# A fitted model's guesses for possibly hypothetical materials

Sr2AuZn2 (C2/m) was studied in ML-r2SCAN meta-GGA, where its Debye characteristic temperature equals 161 K.

Within ML-r2SCAN meta-GGA, CaPbY₂O₆ (R3) is found to have a cohesive energy E_c including the spin-orbit interaction of 5.8 eV atom⁻¹.

Within ML-r2SCAN meta-GGA, CaDyZn₄ (R3m) is found to have a Debye characteristic temperature of 299 K.

hexagonal aluminum nitride (112̄0) on top of orthorhombic potassium aurate (010) was studied in ML-r²SCAN+rVV10, where its shortest interatomic distance across the interface equals 2.7 Å.